Machine-learning estimates, not calculations

crystal; theory; remark; work of separation [J/m²]
hexagonal TiB2(10-11) deposited on hexagonal Ni3N(10-11); ML-predicted r2SCAN+rVV10; -; 4.95
Td-TaIrTe4(001) deposited on monoclinic Nb6C5(11-1); ML-predicted r2SCAN+rVV10; -; 1.52
rhombohedral Sr2NI(0001) deposited on cubic Li2S(110); ML-predicted r2SCAN+rVV10; -; 0.2
L12 ThRh3(100) deposited on TiSi2(001) (Fddd); ML-predicted r2SCAN+rVV10; -; 5.34
tetragonal HgCdTe2(001) [zincblende (100)] deposited on tetragonal CuGaSe2(110); ML-predicted r2SCAN+rVV10; -; 0.25
WC-type MoP(10-10) deposited on tetragonal RbAlF4(001); ML-predicted r2SCAN+rVV10; this method failed a lab check: work of separation; 0.22
cubic MgAg(111) deposited on fcc Pb(111); ML-predicted r2SCAN+rVV10; -; 1.47
hexagonal PtSb(10-10) deposited on hexagonal MoTe2(0001); ML-predicted r2SCAN+rVV10; this method failed a lab check: work of separation; 0.35
TiSi2(010) (Cmcm) deposited on rhombohedral NaTmS2(10-14); ML-predicted r2SCAN+rVV10; this method failed a lab check: work of separation; 1.39
fluorite-type PrH2(110) deposited on SiO2(110) (I-42d); ML-predicted r2SCAN+rVV10; this method failed a lab check: work of separation; 1.95
Pnma NiGe(001) on C2/c Ta2O5(110); ML-predicted r2SCAN+rVV10; this method failed a lab check: work of separation; 1.18
La(001) in contact with fluorite-type CeO2(111); ML-predicted r2SCAN+rVV10; this method failed a lab check: a work of adhesion's change between two substrates; 2.35
γ′-Cu3Al(001) deposited on cubic MgS(100); ML-predicted r2SCAN+rVV10; this method failed a lab check: work of separation; 0.71
1:2 ordered perovskite Ba3MgNb2O9(11-20) deposited on trirutile Bi2MgO6(110); ML-predicted r2SCAN+rVV10; -; 1.78
hexagonal NiSb(10-10) deposited on tetragonal Ba4Sb2O(101); ML-predicted r2SCAN+rVV10; this method failed a lab check: work of separation; 0.98
C2/c Ta6S(001) on P6/mmm ZrB2(11-20); ML-predicted r2SCAN+rVV10; -; 5.51
hexagonal Sr(0001) deposited on tetragonal TiAl3(101); ML-predicted r2SCAN+rVV10; -; 1.85
Fd-3m LaRh2(110) on Fd-3m TiW(110) [bcc (110)]; ML-predicted r2SCAN+rVV10; -; 4.36
fcc Ag(111) deposited on monoclinic ZrS3(001); ML-predicted r2SCAN+rVV10; this method failed a lab check: work of separation; 0.71
C40 TaGe2(0001) deposited on cubic HfPdSn(110); ML-predicted r2SCAN+rVV10; this method failed a lab check: work of separation; 2.87
cubic Fe(110) deposited on rhombohedral AgInO2(01-12); ML-predicted r2SCAN+rVV10; this method failed a lab check: work of separation; 2.34
cubic TiIr3(110) deposited on α-CdP2(100); ML-predicted r2SCAN+rVV10; this method failed a lab check: work of separation; 2.79
rhombohedral Ti8C5(0001) deposited on InSe(0001) (P6_3/mmc); ML-predicted r2SCAN+rVV10; this method failed a lab check: work of separation; 2.55
tetragonal Pd4Se(100) deposited on marcasite-type OsSb2(010); ML-predicted r2SCAN+rVV10; this method failed a lab check: work of separation; 2.66
rhombohedral LaCuO3(01-12) deposited on hexagonal WSe2(0001); ML-predicted r2SCAN+rVV10; this method failed a lab check: work of separation; 0.6
cubic YPd3(111) deposited on hexagonal CuS(0001); ML-predicted r2SCAN+rVV10; -; 2.13
P6/mmm LaZn5(10-10) on Im-3m V(111); ML-predicted r2SCAN+rVV10; -; 3.65
Chevrel-phase Mo3Te4(10-11) deposited on cubic Mo3Ge(100); ML-predicted r2SCAN+rVV10; -; 2.41
hexagonal NiSb(10-10) deposited on hexagonal AlB2(0001); ML-predicted r2SCAN+rVV10; -; 1.41
cubic Co2MnGa(110) deposited on rhombohedral LaCuO2(01-12); ML-predicted r2SCAN+rVV10; this method failed a lab check: work of separation; 1.48
cubic TmAu(100) deposited on tetragonal ZrO2(001); ML-predicted r2SCAN+rVV10; this method failed a lab check: work of separation; 2.42
trigonal ZrSe2(0001) deposited on cubic ScPdSb(100); ML-predicted r2SCAN+rVV10; -; 0.85